Rough figures, taken from calculations and perturbed at random.

We report the approximate r2SCAN migration barrier (along [0 1 0]) for vacancy-assisted diffusion of substitutional chromium on nickel sites in orthorhombic NiSi as about 2.62 eV.
When Ir2Si on diamond(111) (remark: this method failed its lab check) is treated with approximate r2SCAN with HSE06 band edges, the electron barrier is about 4.77 eV.
Based on approximate HSE06, the metastable transition level above valence band (+2/+1) for a pair made of a hydrogen interstitial defect and a hydrogen interstitial defect (H(i)–H(i)) in 2H-WSe2 is estimated at 1.49 eV.
Result for Mg on Al's site next to a vacancy of Al in alpha-Al2O3 (R-3c) (remark: Mg_Al–v_Al(+2) can rearrange into a lower defect; the host may rearrange around Mg_Al–v_Al(+2); Mg_Al–v_Al(+1) can rearrange into a lower defect; the host may rearrange around Mg_Al–v_Al(+1); Mg_Al–v_Al can rearrange into a lower defect), approximate PBE0 level, transition level above valence band (+2/+1): about 0.59 eV.
This section concerns a pair made of a substitutional fluorine impurity at the oxygen site and a vacancy on the oxygen sublattice (F(O)–V(O)) in monoclinic HfZrO4 (Pc, ordered alloy structure), whose transition level above valence band (+1/0) in approximate HSE06 is about 5.13 eV.
Based on approximate HSE06, the transition level above valence band (0/-1) for a pair made of a substitutional phosphorus impurity at the nitrogen site and a vacancy on the gallium sublattice (P(N)–V(Ga)) in wurtzite GaN (remark: P_N–v_Ga(0) can rearrange into a lower defect; P_N–v_Ga can rearrange into a lower defect) is estimated at 1.42 eV.
Q: What is the approximate r2SCAN+rVV10 work of separation for a δ-NbN (100)/Ga2S3 (010) stack (remark: this method failed a lab check: work of separation)? A: about 0.88 J/m².
Approximate HSE06 | a pair made of a substitutional indium impurity at the hafnium site and a substitutional titanium impurity at the hafnium site (In(Hf)–Ti(Hf)) in monoclinic HfO2 (P2_1/c) | binding energy (positive if they attract) (between neutral defects) | -0.18 eV
Applied to an interstitial chlorine impurity at the film-substrate interface of Si0.75Ge0.25 on Si(110) (1.19×10¹⁴ cm⁻²) (remark: the alloy is an ordered stand-in), approximate HSE06 gives the segregation energy (from the interior of Si0.75Ge0.25) as about -0.04 eV.
At the approximate r2SCAN+rVV10 level, the work of separation for an Ir (100)/RhTe (10-10) stack is about 2.7 J/m².
